Neural-network predictions for known or invented materials:

At the ML-r²SCAN with HSE06's shift level, Ag0.26In0.12Te0.62 glass (remark: a learned potential made the glass; this method failed a lab check) shows an estimated optical gap E_opt from Tauc extrapolation of 0.51 eV.
At the ML-r²SCAN level, Zn2Pt9Co (No. 123) shows a bulk modulus B of 242 GPa.